Estimates for ideal, clean interfaces

When Lu (101̄1)/SrMg₂N₂ (0001) is calculated with ML-estimated r2SCAN+rVV10 (remark: this method failed a lab check: work of separation), the ideal work of separation (W_sep) is 1.95 J/m2.

We ran ML-estimated r2SCAN+rVV10 on Pd₃S (001)/cubic C (111) (remark: this method failed a lab check: work of separation) and found that its ideal work of separation (W_sep) is 3.26 J/m2.

We ran ML-estimated r2SCAN+rVV10 on NbAs (101)/NdMg₂ (110) and found that its ideal work of separation (W_sep) is 2.61 J/m2.

We ran ML-estimated r2SCAN+rVV10 on Pbcn FeAl3Si2(001) on P4/mmm TaRu(101) and found that its ideal work of separation (W_sep) is 3.83 J/m2.

We ran ML-estimated r2SCAN+rVV10 on ZnSnAs₂ (110)/SrNiF₆ (101̄0) and found that its ideal work of separation (W_sep) is 1.06 J/m2.

When TiH₂ (112)/SrMg₂As₂ (0001) is calculated with ML-estimated r2SCAN+rVV10 (remark: this method failed a lab check: work of separation), the ideal work of separation (W_sep) is 1.2 J/m2.

We ran ML-estimated r2SCAN+rVV10 on rhombohedral CuAlO₂ (011̄2)/TiPtGe (100) and found that its ideal work of separation (W_sep) is 1.52 J/m2.

We ran ML-estimated r2SCAN+rVV10 on NbFeSb (110)/Ba₂NF (101̄4) and found that its ideal work of separation (W_sep) is 1.49 J/m2.

We ran ML-estimated r2SCAN+rVV10 on SrMg₂As₂ (0001)/TiO₂ (112) (I4₁/amd) and found that its ideal work of separation (W_sep) is 0.77 J/m2.

When Dy (0001)/PbSe (100) is calculated with ML-estimated r2SCAN+rVV10 (remark: this method failed a lab check: work of separation), the ideal work of separation (W_sep) is 1.89 J/m2.

We ran ML-estimated r2SCAN+rVV10 on LaH₂ (110)/InGaO₃ (112̄0) (remark: this method failed a lab check: work of separation) and found that its ideal work of separation (W_sep) is 2.39 J/m2.

We ran ML-estimated r2SCAN+rVV10 on ScAuSn (110)/Cu₃NbS₄ (110) and found that its ideal work of separation (W_sep) is 1.41 J/m2.